Every entry in this file is a machine-learned estimate of what the listed functional would return, not a calculated or measured result. Some random noise has been added.

Entry for In occupying one Ge site in the first coordination shell of vanadium substituting for Si in SiGe, ordered as zinc blende (the real alloy is random): estimated HSE06 pair binding strength (energy by which the neutral pair lies below its separate neutral constituents) = about 0.5 eV.
Property: sequential binding energy (energy with which the preformed neutral cluster holds one further neutral interstitial); system: silicon containing the Na_i defect attached to the GeV cluster; estimated HSE06 value: 2.6 eV.
If estimated HSE06 is used for silicon with W on the Si sublattice sitting right next to the Na interstitial, the resulting neutral complex binding energy is about 1.4 eV.
Evaluating the association energy (energy released on pairing, with all species neutral) for the nearest-neighbour pair of one Ru atom in an interstitial position and Zn substituting for Si in SiGe, ordered as zinc blende (the real alloy is random) with estimated HSE06 gives 1.8 eV.
In the case of a defect pair in silicon with one Ru atom in place of a host Si atom next to the Au_i defect, the pair dissociation energy (energy needed to split the neutral pair into isolated neutral defects) from estimated HSE06 is 2.1 eV.
Here the defect-pair binding energy for SiGe, ordered as zinc blende (the real alloy is random) with substitutional W on the Si site sitting right next to one Pt atom in place of a host Ge atom (remark: all defects neutral) is given by estimated HSE06 as 0.7 eV.
When germanium containing a substitutional Au atom and Pd occupying one Ge site as nearest neighbours is treated with estimated HSE06, the binding energy (neutral pair relative to its separate neutral parts, positive if bound) is 0.05 eV.
The table lists the estimated HSE06 neutral-state binding energy for a defect pair in Ge (Fd-3m) with an extra S atom between lattice sites next to the B interstitial as 1.3 eV.
Estimated HSE06 binding energy for N at a site normally held by Si adjacent to Bi on the Ge sublattice in SiGe (F-43m) (remark: all defects neutral): about 1.5 eV.
Going by estimated HSE06, the pair binding energy (energy of the isolated neutral defects minus that of the neutral pair) for the first-neighbour pair formed by one P atom in place of a host Ge atom and an extra Pd atom between lattice sites in SiGe, ordered as zinc blende (the real alloy is random) should be 0.2 eV.
With exchange and correlation described by estimated HSE06, the binding energy (neutral pair relative to its separate neutral parts, positive if bound) for the Te-on-Ge substitution as a nearest neighbour of an interstitial Ag atom in germanium is about 0.3 eV.
If you need the attachment energy (one extra neutral interstitial joining a neutral cluster, positive if bound) for a monovacancy with two Se substituted in its first shell in Si (Fd-3m) after capturing the Cu interstitial, estimated HSE06 gives about 2.6 eV.
If you need the trap binding energy (last interstitial only, all species neutral, positive if trapped) for a vacancy decorated with three Te on adjacent substitutional sites in silicon after capturing a single F interstitial, estimated HSE06 gives 2.6 eV.
At the estimated HSE06 level, the binding energy (cost of moving the two defects far apart, all species neutral) for a substitutional Cd atom with H at an interstitial site as its nearest neighbour in Ge is 1.6 eV.
This section concerns the nearest-neighbour pair of Ta at a site normally held by Ge and an interstitial S atom in SiGe, ordered as zinc blende (the real alloy is random), whose neutral-pair binding energy in estimated HSE06 is 1.85 eV.
For reference, the estimated HSE06 neutral-pair binding energy for interstitial Pd and a single As atom replacing Si on neighbouring sites in Si is 0.3 eV.
Applied to the vacancy-dopant cluster Se2SV in germanium (remark: all defects neutral), estimated HSE06 gives the total vacancy-dopant binding energy as about 6.7 eV.
